These notes report only estimates from a machine-learned model of what the named methods would give, not calculations or measurements. Some random noise has been added.

Within ML-DFT-HSE06, the association energy (positive means attraction) for neutral pair from neutral constituents for the complex formed by Au at an interstitial site and Cl at an interstitial site (Au_i–Cl_i) in disilicon dinitride oxide (Cmc2_1, orthorhombic) comes to 2.2 eV.
Turning to a Ni atom occupying a Sn lattice site neighboring a Ni interstitial defect in rutile SnO2 (No. 136), the ML-DFT-HSE06 binding energy E_b for neutral defects (isolated defects minus complex) amounts to about 3.0 eV.
The short answer is that the ML-DFT-HSE06 Eb (> 0 is attractive) for neutral defects for a defect pair of a nitrogen-on-oxygen substitution and a germanium-on-zirconium substitution in ordered Hf0.5Zr0.5O2 (Pc, no. 7, ordered alloy) is about 0.6 eV.
For a Zr_Al-Ti_i pair in theta-aluminum(III) oxide, the ML-DFT-HSE06 complex binding energy (positive if bound) for neutral defects is 0.2 eV.
The binding energy (positive if they attract) (between neutral defects) that ML-DFT-HSE06 assigns to the nickel–selenium complex (Ni_Be–Se_O) in wurtzite BeO (P63mc) is about 1.8 eV.
When Cl on O's site next to interstitial O in monoclinic ZrO2 (P21/c) is treated with ML-DFT-HSE06, the binding energy (positive if they attract) (between neutral defects) is 3.22 eV.
Density functional theory with ML-DFT-HSE06 puts the complex binding energy (neutral defects, positive if bound) for the carbon-cobalt pair ($\mathrm{C_{Mo}}$–$\mathrm{Co_{i}}$) in 2H-molybdenum disulphide (P6$_3$/mmc) at 3.4 eV.
The short answer is that the ML-DFT-HSE06 binding energy (energy released on pairing) for neutral pair from neutral constituents for Hf on C's site next to interstitial Na in C (Fd-3m) is 2.1 eV.
Within ML-DFT-HSE06, the pair binding energy for neutral pair from neutral constituents (energy released on pairing) for a complex of Hf in an interstitial position and B-site Sn (Hf_i–Sn_B) in cubic BAs comes to -0.06 eV.
Based on ML-DFT-HSE06, the association energy for neutral defects (isolated defects minus complex) for the Cr–C complex (Cr_Zr–C_i) in Hf1 O4 Zr1 (Pc, ordered arrangement of the alloy atoms) is estimated at 2.89 eV.
Evaluating the binding energy of the complex (neutral pair from neutral constituents, positive if bound) for the H_i–Ti_i pair in rutile (TiO2) with ML-DFT-HSE06 gives -0.1 eV.
System: an added chromium atom on top of the layer as a nearest neighbour of silver substituting for Mo in single-layer MoSe2; functional: ML-DFT-HSE06; defect-pair binding energy (all species neutral, positive for attraction): 2.7 eV.
For the oxygen–arsenic complex (OP–AsP) in zinc blende GaP, ML-DFT-HSE06 gives the binding energy (positive if they attract) (between neutral defects) as 0.6 eV.
For a Mo substitutional on Si neighboring a Co substitutional on N in sinoite (disilicon dinitride oxide), the binding energy (positive if they attract) (between neutral defects) expected from ML-DFT-HSE06 is 1.6 eV.
The binding energy E_b (neutral pair from neutral constituents, isolated defects minus complex) for Te(O)-Au(Sc) in C-type Sc2O3, according to ML-DFT-HSE06, is 2.6 eV.
This section concerns a defect pair of Pt in an interstitial position and Mo incorporated on the Zn sublattice (Pt_i–Mo_Zn) in wurtzite zinc oxide (P6_3mc), whose binding energy (positive if they attract) (between neutral defects) in ML-DFT-HSE06 is 1.5 eV.
